## ScFe₂B₆ (space group Immm)
ML-DFT-r2SCAN results
unscreened plasma energy of free electrons: 2.10 eV

## Y₈Sn₄Se₃S (space group Pmm2)
ML-r²SCAN+rVV10 results
interband ε2 (1.25 eV): 14.4

## Y₂ScZrO₅N (space group P1)
ML-DFT-r2SCAN results
electron mass (along c): 1.51 m_e

## PtSn₂ (space group Cmce)
ML-DFT-r2SCAN results
mean phonon frequency: 108 cm-1

## Rb₂NiSbAs₂P₉ (space group Pmc2₁)
ML-r²SCAN+rVV10 shifted to the HSE06 gap results
birefringence at 589 nm: 0.66

## Ca₁₄Nb₃In₃C₄ (space group Cmmm)
ML-DFT-r2SCAN results
mean sound speed: 3.32 km/s

## La3CuAu2 (space group Cmmm)
ML-DFT-r2SCAN results
colour CIELAB (L*): 80.7

## Zn2Mn (space group P-3m1)
ML-DFT-r2SCAN results
cohesive energy: 2.08 eV/atom

## ZrSi₂₃ (space group Pm3̄n)
ML-DFT-r2SCAN results
Debye temperature: 573 K

## Mn₄H₃RbN₂O₂Mo (space group P2/c)
ML-r²SCAN+rVV10 results
elastic constant (C13): 30 GPa

## CaSnOTe₂ (space group P4/nmm)
ML-r²SCAN+rVV10 results
interband ε2 (0.5 eV): 10.6

## BaScTe₂ (space group R3̄m)
ML-r²SCAN+rVV10 results
interband ε2 (1.5 eV): 1.92